# ML estimates

TbCd2 (P6/mmm), (0001) surface
functional: an ML model of the study of adsorption in HSE06+D4 (starting from r2SCAN's structures)
ΔE_ads of O (HSE06-D4): -2.55 eV

MoFeP (P21/m), (001) surface
functional: an ML model of the study of adsorption in HSE06+D4 (starting from r2SCAN's structures)
ΔE_ads of S (HSE06-D4): -2.56 eV